Formula  Space group  Method  Remark  Highest optical phonon frequency at Γ [cm^-1]
La3YO6  Ia-3  ML-r²SCAN  without LO-TO splitting  532
TlBi(CO3)2  P21  ML-r²SCAN  without LO-TO splitting  1531
C4H14MnN8O6  P-1  ML-r²SCAN  without LO-TO splitting  3557
HfAlAgTe2Se2  P-1  ML-r2SCAN+rVV10  without LO-TO splitting  354
CaBiBS4  C2/m  ML-r2SCAN+rVV10  without LO-TO splitting  919
BaBeGe2O6  Cmcm  ML-r2SCANh  without LO-TO splitting  997
BeZn4Te5  P3m1  ML-r2SCAN+rVV10  without LO-TO splitting  469
RbEu(SO4)2  C2/c  ML-r²SCAN  without LO-TO splitting  1237